Output of a DFT surrogate for possibly hypothetical materials.

Si-Al-O-N glass (cation ratio Si:Al = 70:30, N/(N+O) = 0.22) | ML-r2SCAN+rVV10 (remark: a learned potential made the glass) | formation energy -2.5 eV atom⁻¹
amorphous Lu25H72Cu3 at 1.543 g/cm³ | ML-r2SCAN+rVV10 (remark: a learned potential made the glass) | tensile modulus 65 GPa
Ti2NiReCu2Pt2 in P-4m2 | ML-r²SCAN | estimated energy gap 0.0 eV
Hf-Ge-O glass (cation ratio Hf:Ge = 91:9) | ML-r2SCAN with HSE06's shift (remark: a learned potential made the glass; this method failed a lab check) | estimated Tauc optical gap 5.4 eV
Sb₄TeS₂ in R3̄m | ML-r2SCAN+rVV10 | shear modulus 21 GPa
Ga–Ge–Si–Te–Se glass (6 at.% Ga, 14 at.% Ge, 8 at.% Si, 32 at.% Te and 40 at.% Se) | an ML model of a learned potential | volumetric mass density 4.5 g cm⁻³
TiMo₂Tc₃(112̄1) in P3̄m1 | ML-r2SCAN+rVV10 | surface energy 3.5 J m⁻²
Zn₂In₂Te₂S₃ in P3̄m1, evaluated at temperature T = 300 K | ML-r2SCAN+rVV10 | monoisotopic lattice thermal conductivity 2.3 W/(m K)